Machine-learning estimates for possibly hypothetical materials (not first-principles results)

With ML-HSE06, we obtain for a Tl2SrZrS4(102) slab (I-42m, #121) (from the bulk band edges) an ionization potential of 5.33 eV. Calculations on Y4ZrIr5 (P4/mmm, #123) with ML-r2SCAN yield a plasma frequency of 4.33 eV.